Estimates, from a fitted model

Table. ML-estimated volume per atom [Å³].
K2WS4: 28.1
Ca0.2Y0.8Rh2: 17.55
cesium magnesium triiodide (space group Pnma): 41.4
HfMn2Si: 14.03
La3Pd4Zn4 (space group Immm): 20.5
VH10SeN3O2: 9.67
Na2In2SiSe6: 27.9
PdIBr3: 30.6
AlBiSeI4: 38.1
Mn3Y2S2: 18.09
AlGe6Ru6: 14.55
Sc1.97Ru0.03O3: 11.83
BaCaVHO5: 13.75
SrMg2Tl2: 28.0
NaEu2Te6Rh: 29.0
KSr12Si4S2O26F: 14.87